Learned estimates of DFT results:

When the CaMoO4(112) (scheelite type)/W(110) interface is calculated with ML-r2SCAN+rVV10 (remark: this method failed a lab check), the W_sep is 1.49 J m⁻².
We ran ML-r2SCAN+rVV10 on Au(001) on C-ended W2C(110) (ζ-Fe2N structure) (remark: this method failed a lab check) and found that its W_sep is 2.36 J m⁻².